These calculated values have been blurred a little, so none is exact.

At the approximate r2SCAN level, the segregation energy (from the interior of AlAs) for interfacial As-site O in the AlAs/GaAs(001) heterostructure (1.56 x 10^14 cm^-2) (remark: a nearly equal site gives another shift) is -0.07 eV.
Evaluating the segregation energy (from the interior of Si) for In in place of Ge or Si at the interface of Si0.75Ge0.25 on Si(110) (1.19×10¹⁴ per cm²) (remark: the alloy is an ordered stand-in) with approximate r2SCAN gives -0.18 eV.
Here the segregation energy (from the interior of InP) for the S-on-As or S-on-P substitutional defect at the interface of In0.5Ga0.5As on (001) InP (1.43 x 10^14 cm^-2) is given by approximate r2SCAN as 0.0 eV.
In approximate r2SCAN, the segregation energy (from the interior of Si0.75Ge0.25) associated with interstitial lithium at the interface of Si0.75Ge0.25 grown on (110)-oriented silicon (0.6 x 10^14 cm^-2) (remark: the alloy is an ordered stand-in) is 0.0 eV.
In the case of interstitial Li at the Ge/Si(001) interface (1.69 x 10^14 cm^-2), the segregation energy (from the interior of Ge) from approximate HSE06 is about -0.1 eV.
The approximate r2SCAN segregation energy (from the interior of GaN) for the Sc-on-Ga or Sc-on-In substitutional defect at the interface of In0.25Ga0.75N on (0001) GaN (0.95 x 10^14 cm^-2) (remark: a nearly equal site gives another shift) is 0.0 eV.
For Se substituting for Ge or Si at the Si0.5Ge0.5/Si(001) heterointerface (0.84 x 10^14 cm^-2) (remark: the alloy is an ordered stand-in), the segregation energy (from the interior of Si) expected from approximate r2SCAN is 0.0 eV.
We report the approximate r2SCAN segregation energy (from the interior of GaN) for the Mg-on-Al or Mg-on-Ga substitutional defect at the interface of AlN on (0001) GaN (2.85 x 10^14 cm^-2) as about -0.1 eV.
[approximate HSE06] The segregation energy (from the interior of Si) for C substituting for Ge or Si at the Ge/Si(001) heterointerface (1.69 x 10^14 cm^-2) is about -0.05 eV.
We consider the Sb-on-As or Sb-on-P substitutional defect at the interface of In0.5Al0.5As on (001) InP (0.72 x 10^14 cm^-2), for which the approximate r2SCAN segregation energy (from the interior of InP) is -0.06 eV.
Note that the approximate HSE06 segregation energy (from the interior of Si0.25Ge0.75) for indium replacing germanium or silicon at the interface between the Ge layer and the Si0.25Ge0.75(001) substrate (1.59 x 10^14 cm^-2) (remark: the alloy is an ordered stand-in) is -0.09 eV.
The segregation energy (from the interior of In0.5Al0.5As) for substitutional Mg on the Al, Ga or In site at the In0.5Al0.5As/In0.5Ga0.5As(001) heterointerface (0.72 x 10^14 cm^-2), according to approximate r2SCAN, is -0.1 eV.
Evaluating the segregation energy (from the interior of GaAs) for interfacial As-site Se in the AlAs/GaAs(001) heterostructure (1.56 x 10^14 cm^-2) with approximate HSE06 gives -0.07 eV.
Using approximate HSE06, we find that the segregation energy (from the interior of Si) for Se substituting for Ge or Si at the Ge/Si(001) heterointerface (1.69 x 10^14 cm^-2) is -0.04 eV.
For the GaP/Si(001) heterojunction with Be replacing an interfacial Si atom (0.84 x 10^14 cm^-2), the segregation energy (from the interior of Si) at the approximate r2SCAN level of theory is -1.4 eV.
